Surrogate-model predictions for real and hypothetical materials:

When the Sc (0001)/SiC (110) (zinc blende type) interface is calculated with ML-r2SCAN+rVV10 (remark: this method failed a lab check), the ideal work of separation (W_sep) is 3.96 J/m^2. When the Pt (001)/Ti-terminated 211 MAX-structured Ti2SC (0001) interface is calculated with ML-r2SCAN+rVV10 (remark: this method failed a lab check), the ideal work of separation (W_sep) is 6.10 J/m^2. When the Ce (001)/scheelite-structured LiYF4 (112) interface is calculated with ML-r2SCAN+rVV10 (remark: this method failed a lab check), the ideal work of separation (W_sep) is 0.71 J/m^2. When the Re (0001)/bixbyite-structured Y2O3 (110) interface is calculated with ML-r2SCAN+rVV10 (remark: this method failed a lab check), the ideal work of separation (W_sep) is 1.46 J/m^2. We ran ML-r2SCAN+rVV10 on Rh(001) on N-ended TaN(0001) (tungsten carbide structure) (remark: this method failed a lab check) and found that its ideal work of separation (W_sep) is 4.02 J/m^2. We ran ML-r2SCAN+rVV10 on the Rh (111)/rock salt-structured VC (001) interface (remark: this method failed a lab check) and found that its ideal work of separation (W_sep) is 3.55 J/m^2. We ran ML-r2SCAN+rVV10 on the Sr (001)/rock salt-structured KCl (001) interface (remark: this method failed a lab check) and found that its ideal work of separation (W_sep) is 0.19 J/m^2. We ran ML-r2SCAN+rVV10 on the Tl (0001)/rock salt-structured VC (001) interface (remark: this method failed a lab check) and found that its ideal work of separation (W_sep) is 1.04 J/m^2. When Al(111) on Mo2C(111) (ζ-Fe2N structure) is calculated with ML-r2SCAN+rVV10 (remark: this method failed a lab check), the ideal work of separation (W_sep) is 3.22 J/m^2. When the Ni (111)/wurtzite-structured BeO (10−10) interface is calculated with ML-r2SCAN+rVV10 (remark: this method failed a lab check), the ideal work of separation (W_sep) is 0.93 J/m^2. We ran ML-r2SCAN+rVV10 on the Pt3Sn (111)/orthorhombic perovskite-structured SrSnO3 (001) interface (remark: this method failed a lab check) and found that its ideal work of separation (W_sep) is 1.44 J/m^2. We ran ML-r2SCAN+rVV10 on TiAl(101) on W2B(101) (CuAl2 structure) (remark: this method failed a lab check) and found that its ideal work of separation (W_sep) is 4.62 J/m^2.